Predictions of a model fitted to DFT for materials that may not exist (not first-principles results).

ML-r2SCAN+rVV10 gives Ba4BiI3 (P2/c) a DOS(EF) (with SOC) of 0.493 per eV per atom.
ML-r2SCAN meta-GGA gives rhombohedral Ti3CuBiSr3O12 (R3c) a magnetization M of 0.000 μB per atom.
ML-r2SCAN meta-GGA gives tetragonal Li2AgGeSe4 (I-42m) a cohesive energy of 3.17 eV/atom.
ML-r2SCAN shifted to the HSE06 gap predicts that trigonal Mg2BaF6 (P-31m) has a refractive index extrapolated to infinite wavelength of 1.398.
ML-r2SCAN meta-GGA gives ScCr2O (C2/m) an average interband ε₂ between 800 and 2500 nm of 23.0.
ML-r2SCAN meta-GGA gives trigonal NiBa (P-31m) an imaginary part of the relative permittivity at 633 nm of 12.6.
ML-r2SCAN meta-GGA predicts that tetragonal CoKAs (P4/nmm) has a F_vib(1000 K) of -414 meV/atom.
ML-r2SCAN meta-GGA predicts that orthorhombic Ge5Ir9Ru6Pt4Au6 (Amm2) has a cohesive energy including spin-orbit coupling of 5.25 eV/atom.
ML-r2SCAN meta-GGA predicts that orthorhombic USr3Rb2S6 (Fmmm) has a density ρ of 4.01 g cm⁻³.
ML-r2SCAN meta-GGA gives monoclinic NiRhSr3 (P21/m) a σ_abs/V for a small spherical nanoparticle in water at λ = 700–1350 nm of 7.48 μm²/μm³.
ML-r2SCAN meta-GGA predicts that monoclinic Ru3AgNi2Al15Sr3 (C2/m) has a longitudinal speed of sound of 5.83 km/s.
ML-r2SCAN shifted to the HSE06 gap predicts that orthorhombic Ca5B2Si2N8 (Pbcn) has a direct-transition absorption onset at α = 10 × 10⁴ cm⁻¹ of 4.92 eV.